Learned estimates of DFT results for materials that may not exist:

When NaScHf2S6 in C2/m, no. 12 is calculated with ML-DFT (r2SCAN), the static relative permittivity is 17.9.
We ran ML-r2SCAN and r2SCAN+rVV10 on BaZnSe2 in Cm, no. 8 and found that its static relative permittivity is 13.9.
When BaUO4 (barium uranate) in P2_1, no. 4 is calculated with ML-DFT (r2SCAN), the static relative permittivity is 17.8.
When Mg2TaO4 in Cm is calculated with ML-r2SCAN and HSE06, the static relative permittivity is 16.2.